* a-SiO2/a-HfO2 heterostructure with a ternary oxide interlayer of 50 cation% Gd and 50 cation% Sr: ML-r2SCAN meta-GGA (remark: a learned potential made the glass; this method failed a lab check; the HfO2 is largely crystalline) threshold shift -0.859 V
* a-SiO2/a-HfO2 heterostructure with a ternary oxide interlayer of 75 cation% Ca and 25 cation% W: ML-r2SCAN meta-GGA (remark: a learned potential made the glass; this method failed a lab check; the HfO2 is largely crystalline) threshold shift -0.674 V